Source of all values: a machine-learned model estimating the named method's output, not calculations or measurements. Some random noise has been added.

The predicted work of separation (relaxed separated slabs minus the joined interface, per unit area, with the impurity on its preferred side) for a film of Ca(111) on B-terminated W$_{2}$B(001) with 9.7e14 Zr atoms per square centimetre at the interface (remark: not checked against measurements), using ML-predicted DFT (r2SCAN), is about 1.49 J m-2.
For the In(101)/baddeleyite-structured ZrO$_{2}$(001) junction incorporating N at an areal density of 3.0 nm^-2 (remark: this method failed a lab check: a work of adhesion's change between two substrates), ML-predicted r2SCAN+rVV10 gives the relaxed work of separation (cost per unit area of detaching the film, with the impurity on the more favourable face) as 0.77 J m-2.
At the ML-predicted r2SCAN+rVV10 level, the relaxed film-substrate work of separation for the interface between TiN(001) and Nb$_{2}$O$_{5}$(111) containing N at an areal density of 7.9 nm^-2 (remark: this method failed a lab check: a work of adhesion's change between two substrates) is about 0.86 J m-2.
When a film of Cu(111) on HfSiO$_{4}$(101) with 8.0e14 atoms/cm² of Cl at the interface (remark: not checked against measurements) is treated with ML-predicted DFT (r2SCAN), the work of separation (relaxed, with the impurity staying on whichever surface gives the lower energy) is 0.5 J m-2.
[ML-predicted DFT (r2SCAN)] The relaxed separation work (lower of the values for leaving the impurity on the film or on the substrate) for an overlayer of Sn(100) on HfN(001) with S at a coverage of 0.83 ML at the buried interface (remark: not checked against measurements) is 0.54 J m-2.
In the ML-predicted DFT (r2SCAN) description of a layer of Al(001) on a substrate of β-gallia-structured Ga$_{2}$O$_{3}$(010) with C at a coverage of 1.50 ML sandwiched between them (remark: not checked against measurements), the relaxed work of separation (impurity left on the energetically preferred surface) is 1.61 J m-2.
For the Sr(001)-on-SnO(001) interface carrying an amount of H equivalent to 2/3 ML (remark: not checked against measurements), ML-predicted DFT (r2SCAN) gives the relaxed separation energy per unit area as 0.5 J m-2.
This section concerns TiAl(101) bonded to Ti$_{2}$N(101) with an amount of N equivalent to 0.88 ML in between (remark: not checked against measurements), whose work of separation in ML-predicted DFT (r2SCAN) is 3.74 J m-2.
Result for Tl(0001)/Pd$_{2}$Si(0001) with F impurities at 3.5e14 cm⁻² between film and substrate (remark: not checked against measurements), ML-predicted DFT (r2SCAN) level, relaxed separation work: about 1.1 J m-2.
